- rhombohedral Zn2CoSbO6 (R3): ML-HSE high-frequency dielectric constant 4.80
- orthorhombic Y6FeCu7BO20 (Pnma): ML-HSE high-frequency dielectric constant 5.70
- Na2In5Sb2IrS13 (P-3c1): ML-HSE high-frequency dielectric constant 7.59
- tetragonal Cd2ZnMoO6 (I4/m): ML-HSE high-frequency dielectric constant 5.16
- Sr2Pd(PO4)2 (C2/m): ML-r²SCAN high-frequency dielectric constant 2.99
- RbHSeO4 (P2221): ML-r²SCAN high-frequency dielectric constant 2.35
- triclinic Bi2MgF12 (P-1): ML-HSE high-frequency dielectric constant 2.32
- orthorhombic Ba12Al14O33 (Cmme): ML-HSE high-frequency dielectric constant 2.92
- benitoite-type KMgP3O9: ML-HSE high-frequency dielectric constant 2.29
- rhombohedral Cr3BiN3F3 (R3): ML-r²SCAN high-frequency dielectric constant 7.31
- monoclinic La2Nb3Zn2Bi5O20 (P21): ML-r²SCAN high-frequency dielectric constant 5.46
- monoclinic Ra3ScRhO6 (P2): ML-HSE high-frequency dielectric constant 4.47